Output of a DFT surrogate for known or invented materials

Ba8Br3I3O6Os3 in P1, No. 1; ML-r2SCAN+rVV10 shifted to the HSE06 gap; long-wavelength refractive index: 2.3
In2PTe in P-3m1, No. 164; ML-HSE06; estimated band gap including spin-orbit coupling: 0.7 eV
TaW2Pd intermetallic in P4/nmm, No. 129; ML-r2SCAN; reflectivity at 550 nm: 57 %
ScCoC in P42/mmc; ML-r2SCAN; volume magnetization μ0M: 0.00 T
NiSi2(110) (Fm-3m)/InAs(110) (F-43m) junction, coincidence cell 2; ML-r2SCAN+rVV10; minimum interfacial distance: 2.4 angstrom
Ba2AuSi (barium gold silicide) in R3m, No. 160; ML-r2SCAN+rVV10; largest principal plasma frequency: 2.7 eV
Y2NiGe (yttrium nickel germanide) in P21/m, No. 11; ML-r2SCAN; ε′(633 nm): -1
Ca3N2 in R-3c; ML-r2SCAN; second-order elastic constant C13: 43 GPa
AuCrGe6In7Ni in P31m, No. 157; ML-r2SCAN; Curie–Weiss θ: 80 K
Zr3TiCd2N (zirconium titanium cadmium nitride) in P-6m2, No. 187; ML-r2SCAN; reflectivity at 450 nm: 52 %
AsGeY2 in Cmcm, No. 63; ML-optB86b-vdW; magnetic moment: 0.00 Bohr magnetons per atom
Ag8Hf4MnO32P7 in P1, No. 1; ML-r2SCAN + spin-orbit coupling; spin splitting ΔEVB: 0.9 meV
Pd2Cu3Zn intermetallic in C2/m, No. 12; ML-r2SCAN; binding energy per atom relative to free atoms (SOC included): 3.8 eV atom⁻¹
Al2NiPdPt2 intermetallic in P63/mmc, No. 194; ML-r2SCAN; lightness in the CIE L*a*b* color space: 80
As10H4N4S4 in P21/c; ML-r2SCAN+rVV10 shifted to the HSE06 gap; direct-transition absorption onset at α = 1 × 10⁴ cm⁻¹: 2.3 eV
GaAs(110) (F-43m)/CaZn2As2(0001) (P-3m1), coincidence cell 2; ML-r2SCAN+rVV10 with HSE06 band edges; conduction band step from the substrate to the film: -0.2 eV